Machine-learning estimates, not calculations

Crystal, Space group, Case, Theory, Remark, Result
w-AlN, -, Zr substituting for Al next to the As_N substitutional defect, ML-estimated HSE06, shallow levels aren't counted, "+3/+2 level, VBM-referenced 0.32 eV"
baddeleyite (ZrO2), -, substitutional Ta on the Zr site in the first coordination shell of a single Na interstitial, ML-HSE06, shallow levels aren't counted, "0/-1 level, VBM-referenced 5.14 eV"
monoclinic HfO2, -, interstitial Cu atom directly beside a single Ta atom replacing Hf, ML-HSE06, -, charge-neutral pair binding energy 0.66 eV
alpha-Ge, -, one As atom in place of a host Ge atom next to substitutional Te on the Ge site, ML-HSE06, -, E_B (neutral) 0.29 eV
beta-Si3N4, P63/m, nearest-neighbor pair of a Zn atom occupying a Si site and substitutional Hf on the Si sublattice, ML-estimated HSE06, -, "complex binding energy, Hf_Si(0) + Zn_Si(-2) → Hf_Si–Zn_Si(-2) 0.17 eV"
anatase TiO2, -, Lu on interstitial sites in the +3 charge state, ML-estimated r2SCAN, -, migration barrier 1.5 eV
C, Fd-3m, "interstitial Cr atom, q = +2, diamond-cubic", ML-predicted HSE06, -, migration barrier 2.39 eV
hexagonal La2O3, P-3m1, Hf on La's site next to interstitial Cl, ML-HSE06, shallow levels aren't counted, energy of the +3/+2 transition below the conduction band bottom 5.05 eV
4H-SiC, P63mc, Bi_Si-V_C complex, ML-estimated HSE06, -, E_B (neutral) 3.47 eV
BAs, F-43m, "vacancy-mediated zirconium diffusion, zinc-blende, on B's site, paired with a vacancy of B, charge 0", surrogate r2SCAN, -, migration barrier 3.82 eV
wurtzite GaN, -, first-neighbour pair formed by Mo at a site normally held by Ga and F occupying one N site, surrogate HSE06, -, "energy lowering upon pairing, F_N(+2) + Mo_Ga(+2) → F_N–Mo_Ga(+4) -1.79 eV"
sapphire (Al2O3), -, Sn_Al-Zn_Al pair, estimated HSE06, -, pair binding energy (Sn_Al(+1) + Zn_Al(-1) → Sn_Al–Zn_Al(0)) 0.63 eV